Output of a DFT surrogate for known or invented materials (not calculations)

Compound & Theory & Remark & Effective work function [eV] \\
\hline
CoTi/a-ZrO$_2$, interfacial oxygen 4.5 nm⁻² & ML-r²SCAN & a learned potential made the glass; this method failed a lab check & 3.81 \\
Si3Al on amorphous Al2O3 with 7 O/nm² between them & ML-r²SCAN & a learned potential made the glass; this method failed a lab check & 3.92 \\
crystalline Ni3Ru on amorphous ZrO2 with 7 O/nm² between them & ML-r²SCAN & a learned potential made the glass; this method failed a lab check & 5.51 \\
CuRe/a-Al$_2$O$_3$ & ML-r²SCAN & a learned potential made the glass; this method failed a lab check & 4.09 \\
CuSr/a-HfO$_2$ & ML-r²SCAN & a learned potential made the glass; this method failed a lab check & 3.28 \\
IrRe on amorphous HfO2 & ML-r²SCAN & a learned potential made the glass; this method failed a lab check & 4.47 \\
Ir3Lu on amorphous HfO2 & ML-r²SCAN & a learned potential made the glass; this method failed a lab check & 4.04 \\
crystalline Nb$_3$WC$_4$/a-HfSiO$_4$, interfacial oxygen 7 nm⁻² & ML-r²SCAN & a learned potential made the glass; this method failed a lab check & 4.65 \\
LaTl/a-Al$_2$O$_3$ & ML-r²SCAN & a learned potential made the glass; this method failed a lab check & 3.40 \\
crystalline ScTiN$_2$/a-SiO$_2$ & ML-r²SCAN & a learned potential made the glass; this method failed a lab check & 3.43 \\
crystalline Zr$_3$SbN$_4$/a-HfO$_2$ & ML-r²SCAN & a learned potential made the glass; this method failed a lab check & 3.83 \\
W3Ca on amorphous SiO2 & ML-r²SCAN & a learned potential made the glass; this method failed a lab check & 3.07 \\
AuHf on amorphous HfSiO4 & ML-r²SCAN & a learned potential made the glass; this method failed a lab check & 3.99 \\
Tl$_3$W/a-ZrO$_2$ & ML-r²SCAN & a learned potential made the glass; this method failed a lab check & 3.95 \\
crystalline Hf on amorphous HfSiO4 & ML-r²SCAN & a learned potential made the glass; this method failed a lab check & 3.88 \\
RhTa on amorphous HfO2 & ML-r²SCAN & a learned potential made the glass; this method failed a lab check & 3.94 \\